Sn2As2Se5 (P-3m1, #164), H in an interstitial position; an ML model of the study of a defect (r2SCAN+rVV10, against HSE06's band edges) (remark: further charges may be stable); E_f(defect) at E_F = (E_V + E_C)/2 for the most favorable chemical potentials: 1.09 eV
BaNb2O6 (P21/c, #14), Sc-on-Ba substitution, under the most favorable growth conditions for the defect; ML-r2SCAN with HSE06 band edges (remark: further charges may be stable); defect formation energy E^f for a mid-gap Fermi level: -0.05 eV
Ba2AgSb (Fm-3m, #225), O-on-Sb substitution, under the most favorable growth conditions for the defect; ML-r2SCAN+rVV10 with HSE06 band edges (remark: further charges may be stable); defect formation energy E^f for a mid-gap Fermi level: 2.36 eV
ScSeF (P4/nmm, #129), Br-on-Se substitution, under the most favorable growth conditions for the defect; ML-r2SCAN with HSE06 band edges (remark: further charges may be stable); defect formation energy E^f for a mid-gap Fermi level: -0.34 eV